Learned estimates of DFT results for possibly hypothetical materials (not calculations)

Calculations on InMg(PO4)2 [C2/m] with ML-r2SCAN+U (remark: without LO-TO splitting) yield a highest zone-center phonon of 1123 cm-1.
With ML-r²SCAN, we obtain for Sr2GeO2S2 [P21/m] (remark: without LO-TO splitting) a highest zone-center phonon of 714 cm-1.
With ML-r2SCAN+rVV10, we obtain for CdGa2Se3S [P1] (remark: without LO-TO splitting) a highest zone-center phonon of 329 cm-1.
With ML-r²SCAN, we obtain for K3AsF6 [P21/c] (remark: without LO-TO splitting) a highest zone-center phonon of 489 cm-1.